Machine-learning estimates, not calculations

Task: estimate the ML-predicted r²SCAN+rVV10 result for PdHg (110)/ZnSnF₆ (011̄2) (remark: this method failed a lab check: work of separation).
Answer: work of separation 0.41 J/m2

Q: What does ML-predicted r²SCAN+rVV10 give for the N-terminated Ta₂N (0001)/Ca (001) interface (remark: this method has passed no lab check, and failed one on pairs that react)?
A: The work of separation is 2.48 J/m2.

Task: estimate the ML-predicted r²SCAN+rVV10 result for Bi₄Se₃ (0001)/HoHg (111).
Answer: work of separation 2.52 J/m2

Q: What does ML-predicted r²SCAN+rVV10 give for ThCu₂P₂ (0001)/SiS₂ (100)?
A: The work of separation is 0.27 J/m2.